Machine-learning estimates, not calculations

Formula & Space group & Case & Theory & Migration barrier [eV] \\
\hline
Al₅Y₃O₁₂ & Ia3̄d & Sᵢ migration, garnet, 2- charge state & estimated HSE06 & 1.13 \\